# Properties predicted by machine learning for real and hypothetical materials

Task: estimate the ML-r2SCAN result for Ga3Ni2Ge2Pd3Pt10 in Cmm2.
Answer: B 211 GPa

Q: What does ML-r2SCAN give for tetragonal intermetallic Zr$_{4}$BaZn$_{3}$ in No. 123?
A: The B is 69 GPa.

Task: estimate the ML-r2SCAN result for trigonal intermetallic Zr$_{6}$Sc$_{2}$NiPd$_{3}$ in No. 156.
Answer: B 112 GPa

Q: What does ML-r2SCAN give for monoclinic Ir$_{2}$NiCuZn$_{2}$Eu$_{4}$ in No. 6?
A: The B is 62 GPa.

Q: What does ML-r2SCAN give for orthorhombic lanthanum ruthenium germanide (LaRuGe) in No. 62?
A: The B is 92 GPa.

Q: What does ML-r2SCAN give for monoclinic niobium iron molybdenum arsenide (Nb$_{2}$FeMoAs$_{2}$) in No. 6?
A: The B is 197 GPa.

Task: estimate the ML-r2SCAN result for monoclinic MgDy$_{2}$Ca$_{3}$Si$_{5}$B$_{2}$O$_{20}$ in No. 8.
Answer: B 124 GPa

Task: estimate the ML-r2SCAN result for TbSc2Mn2C6 in I4/mmm.
Answer: B 158 GPa

Q: What does ML-r2SCAN give for orthorhombic intermetallic Ca$_{3}$Cu$_{2}$Pt$_{4}$Au$_{8}$ in No. 74?
A: The B is 125 GPa.

Q: What does ML-r2SCAN give for orthorhombic ScCd$_{3}$SnTe$_{13}$Ir$_{6}$Ru in No. 31?
A: The B is 89 GPa.

Q: What does ML-r2SCAN give for orthorhombic intermetallic BaZn$_{6}$In$_{3}$Mo in No. 65?
A: The B is 67 GPa.

Task: estimate the ML-r2SCAN result for trigonal intermetallic ZrNbMn$_{2}$ in No. 147.
Answer: B 90 GPa

Task: estimate the ML-r²SCAN+rVV10 result for rhombohedral intermetallic BaHfPd$_{2}$ in No. 166.
Answer: B 63 GPa

Task: estimate the ML-r2SCAN result for tetragonal intermetallic Rb$_{4}$Bi in No. 87.
Answer: B 9 GPa

Q: What does ML-r2SCAN give for DyNbP in Pnma?
A: The B is 131 GPa.

Task: estimate the ML-r2SCAN result for cubic silver bismuth fluoride (Ag$_{3}$Bi$_{4}$F$_{24}$) in No. 220.
Answer: B 28 GPa